Q: What does ML-r2SCAN give for a neutral vacant Mn site in InMn2Pt5 in No. 65 (manganese chemical potential at its upper limit)?
A: The formation energy is 2.3 eV.

Q: What does ML-r2SCAN+rVV10 give for a neutral vacant N site in N3Sc2V in No. 139 (nitrogen chemical potential at its upper limit)?
A: The formation energy is 2.8 eV.

Task: estimate the ML-r2SCAN result for a neutral vacant Sr site in Ba2InSr2 in No. 139 (strontium chemical potential at its upper limit).
Answer: formation energy 0.9 eV

Q: What does ML-r2SCAN give for a neutral vacant La site in AlLa4Si3 in No. 25 (lanthanum chemical potential at its upper limit)?
A: The formation energy is 2.7 eV.

Q: What does ML-r2SCAN+rVV10 give for a neutral vacant In site in ordered InSb0.25As0.75 in No. 215 (indium chemical potential at its upper limit)?
A: The formation energy is 3.2 eV.

Task: estimate the ML-r2SCAN+rVV10 result for a neutral vacant Te site in La2SnTe in No. 123 (tellurium chemical potential at its upper limit).
Answer: formation energy 4.7 eV

Task: estimate the ML-r2SCAN result for a neutral vacant Sc site in Pd6Pt8Sc14Zn in No. 38 (scandium chemical potential at its upper limit).
Answer: formation energy 2.1 eV

Task: estimate the ML-r2SCAN+rVV10 result for a neutral vacant O site in potassium metatitanate in No. 62 (oxygen chemical potential at its upper limit).
Answer: formation energy 6.1 eV

Q: What does ML-r2SCAN give for a neutral N vacancy in LaZnZr2N4 in Cmcm (N-rich)?
A: The formation energy is 2.9 eV.

Task: estimate the ML-r2SCAN+U result for a neutral vacant La site in CrLaO6Se in No. 163 (lanthanum chemical potential at its upper limit).
Answer: formation energy 13.0 eV

Q: What does ML-r2SCAN give for a neutral vacant In site in InMgZr6 in No. 200 (indium chemical potential at its upper limit)?
A: The formation energy is 3.9 eV.

Q: What does ML-r2SCAN+rVV10 give for a neutral N vacancy in La2NICl2 in C2/m (N-rich)?
A: The formation energy is 3.8 eV.

Task: estimate the ML-r2SCAN result for a neutral vacant O site in Ca4H5Na3O26S4Sc4 in No. 2 (oxygen chemical potential at its upper limit).
Answer: formation energy 3.2 eV

Task: estimate the ML-r2SCAN+rVV10 result for a neutral vacant Se site in Al4BaSe7 in No. 7 (selenium chemical potential at its upper limit).
Answer: formation energy 2.8 eV

Q: What does ML-r2SCAN give for a neutral Cu vacancy in Cu2ZnGeTe3S in P1 (Cu-rich)?
A: The formation energy is 0.2 eV.

Task: estimate the ML-r2SCAN result for a neutral vacant P site in La3P2 in No. 62 (phosphorus chemical potential at its upper limit).
Answer: formation energy 4.3 eV

Task: estimate the ML-r2SCAN result for a neutral vacant Mo site in La2MoNNi in No. 123 (molybdenum chemical potential at its upper limit).
Answer: formation energy 1.2 eV

Task: estimate the ML-r2SCAN result for a neutral vacant O site in Ag2NiO2 in No. 141 (oxygen chemical potential at its upper limit).
Answer: formation energy 2.1 eV

Q: What does ML-r2SCAN give for a neutral vacant Au site in Au2Sr3Zn in No. 62 (gold chemical potential at its upper limit)?
A: The formation energy is 1.7 eV.

Task: estimate the ML-r2SCAN result for a neutral vacant Fe site in Fe2Si3 in No. 60 (iron chemical potential at its upper limit).
Answer: formation energy 2.7 eV

Q: What does ML-r2SCAN give for a neutral vacant Pd site in Cd2LaPd in No. 63 (palladium chemical potential at its upper limit)?
A: The formation energy is 1.8 eV.

Task: estimate the ML-r2SCAN result for a neutral Au vacancy in AgAuGa2S4 in I-4 (Au-rich).
Answer: formation energy 0.4 eV

Q: What does ML-r2SCAN give for a neutral S vacancy in La3CoGaS7 in P63 (S-rich)?
A: The formation energy is 2.3 eV.

Task: estimate the ML-HSE06 result for a neutral S vacancy in Cu2GeTeS2 in Cc (S-rich).
Answer: formation energy 1.6 eV

Q: What does ML-r2SCAN give for a neutral N vacancy in Ge6B7As6N7 in P-6 (N-rich)?
A: The formation energy is 7.5 eV.

Task: estimate the ML-r2SCAN result for a neutral vacant O site in GaO6PaSr2 in No. 14 (oxygen chemical potential at its upper limit).
Answer: formation energy 5.8 eV

Task: estimate the ML-r2SCAN result for a neutral vacant S site in Li2Mg2Pt5S7Se in No. 186 (sulfur chemical potential at its upper limit).
Answer: formation energy 2.7 eV

Q: What does ML-r2SCAN+rVV10 give for a neutral vacant As site in AsTe in No. 225 (arsenic chemical potential at its upper limit)?
A: The formation energy is -0.4 eV.

Q: What does ML-r2SCAN+rVV10 give for a neutral vacant Pd site in AuGaPd2 in No. 139 (palladium chemical potential at its upper limit)?
A: The formation energy is 1.2 eV.

Q: What does ML-r2SCAN give for a neutral vacant Bi site in Bi2Hf6Si in No. 189 (bismuth chemical potential at its upper limit)?
A: The formation energy is 3.5 eV.

Task: estimate the ML-r2SCAN result for a neutral vacant Ni site in nickel germanide in No. 99 (nickel chemical potential at its upper limit).
Answer: formation energy 0.7 eV

Q: What does ML-r2SCAN give for a neutral vacant Nb site in ordered AgTa0.5Nb0.5O3 in No. 146 (niobium chemical potential at its upper limit)?
A: The formation energy is 13.2 eV.